1. FrV3[BCr2O8(OH)2]2·2H2O (C2/m): ML-r2SCAN+U and HSE06 low-frequency dielectric constant 8.1
2. orthorhombic Zr6Ti4Ga3Si5S2 (011) (Pmmm, orthorhombic): an ML model of the study of adsorption in HSE06+D4 (starting from r2SCAN's structures) energy change on fluorine adsorption using the HSE06 hybrid functional with Grimme's D4 dispersion -2.38 eV
3. orthorhombic BaMoON2 (C222_1, orthorhombic): ML-r2SCAN average electron effective mass 0.91 m_e
4. RbHfH22C12O8 (P2/c): ML-r2SCAN+rVV10 predicted E_gap 2.27 eV
5. orthorhombic Ba4Sc2Cu4Fe2O15 (Fmmm, orthorhombic): ML-r2SCAN+U formation energy from the elements -2.21 eV atom⁻¹
6. 6H-SiC(0001)/PdZn interface: ML-r2SCAN with HSE06 band edges (remark: this method failed a lab check) n-type barrier height 1.43 eV
7. hexagonal Bi2Cr3O8 (P6_3mc, hexagonal), neutral missing O atom, under oxygen-rich conditions: ML-r2SCAN+U defect formation enthalpy ΔHf 2.45 eV
8. two-layer Nb2S: ML-r2SCAN+rVV10 (remark: this method failed a lab check) ideal work of separation 0.554 J/m^2
9. monoclinic Ta2TeO8 (C2/m, monoclinic): ML-r2SCAN hole mass 3.8 m_e
10. glassy In2O3-ZnO-ZrO2 (29.9 mol% In2O3 and 13 mol% ZrO2, balance ZnO): ML-r2SCAN (remark: a learned potential made the glass) low-frequency dielectric constant 16.0
11. monoclinic Ti14Al8Ni7Te2Ir (001) (C2/m, monoclinic): ML-PBEsol surface energy per unit area 1.14 J/m^2
12. Lu(0001) [P6_3/mmc] on top of LaCrO3(110) [Pnma]: ML-r2SCAN+rVV10 (remark: this method failed a lab check) work of separation W_sep 3.02 J/m^2
13. glassy TiO2-SiO2-ZrO2-Sc2O3 (19.9 mol% SiO2, 19.9 mol% ZrO2 and 4.7 mol% Sc2O3, balance TiO2): ML-r2SCAN+rVV10 (remark: a learned potential made the glass) ρ 3.90 g cm⁻³
14. Ba3V2O8(01-12) [R-3m]/Ge(110) [Fd-3m] heterojunction, coincidence cell 2: ML-r2SCAN+rVV10 with HSE06 band edges valence band step from the substrate to the film -4.29 eV
15. Cmc21 Mg2PN3(100) on F-43m LiZnN(110): ML-r2SCAN+rVV10 with HSE06 band edges valence band step from the substrate to the film -0.76 eV
16. CaPtSi (Pnma), (100) surface: ML-r2SCAN work function Φ 2.34 eV
17. Al3Sc(111) bonded to Ni2Si(210): ML-r2SCAN+rVV10 (remark: this method failed a lab check) work of separation W_sep 3.11 J/m^2
18. orthorhombic CsAgPuS3 (Cmcm, orthorhombic): ML-r2SCAN+rVV10 average electron effective mass 7.6 m_e
19. glassy As35Ge5Se44Si16: ML-r2SCAN+D3 (remark: a learned potential made the glass) predicted band gap Eg excluding band-tail states 1.77 eV
20. tetragonal ZnAl2SiN4 (I-42m, tetragonal), at T = 300 K: ML-r2SCAN isotopically pure lattice thermal conductivity 79 W m⁻¹ K⁻¹
21. La(0001) [P6_3/mmc] contact to Si3Ge(112) [P-4m2] [diamond structure (110)]: ML-r2SCAN+rVV10 with HSE06 band edges (remark: this method failed a lab check) n-type barrier height 0.36 eV
22. TiN(100) [Fm-3m] contact to Sr3SiO5(110) [P4/ncc]: ML-r2SCAN+rVV10 with HSE06 band edges (remark: this method failed a lab check) n-type barrier height 2.24 eV
23. trigonal Sc6C2O2N (0001) (P-3m1, trigonal): ML-r2SCAN work function Φ 4.18 eV
24. orthorhombic Cu4Rh4Pt (Cmcm, orthorhombic): ML-r2SCAN plasma frequency 4.01 eV